Calculated results with some random noise added

{"compound": "wurtzite GaN", "system": "Ca_Ga-Zn_Ga complex", "method": "approximate HSE06", "-1/-2 level relative to the VBM [eV]": 1.9}
{"compound": "monoclinic HfO2", "system": "substitutional W on the Hf site next to Sc at a site normally held by Hf", "method": "approximate HSE06", "ε(0/-1) referenced to the valence band edge [eV]": 3.47}